Estimates, from a fitted model

For each compound: ML-estimated Young's modulus E [GPa]; ML-estimated Hill shear modulus [GPa]
Ti$_{0.6}$Ta$_{0.4}$C: 517 220
HfHg$_{2}$: 110 41
K$_{6}$MoO$_{6}$: 35 13
Cu$_{5}$Pd$_{8}$: 140 48
NO$_{9}$Ti$_{2}$V$_{8}$: 240 100
Ga$_{4}$H$_{2}$O$_{8}$Sr: 110 43
Ho2ZnO4: 160 60
B$_{2}$TiZn$_{2}$: 260 110
As2BaCrRu: 100 39
Pb2YNbO6 (Fm-3m): 130 50
Er5Ni2Sn: 78 29
Ta$_{0.54}$Ni$_{0.009}$Fe$_{0.291}$Al$_{0.16}$: 250 90
Ta0.67Zr0.33C: 500 210
Er2MgNi2: 80 30
AlLiNTa$_{3}$: 270 110
Zr$_{0.98}$Sm$_{0.98}$Nb$_{0.04}$N$_{0.25}$C$_{1.75}$: 240 100